Pd2SnSb (P-6m2) by ML-r²SCAN => elastic modulus c33 174 GPa
orthorhombic Mg6Cu5Ge (Cmmm, orthorhombic) by ML-r²SCAN => quasi-static Q_LSPR (−ε1/ε2) at 633 nm 1.22